- monoclinic BaAgSi in C2/c: ML-r²SCAN+rVV10 longitudinal sound speed 3.50 km/s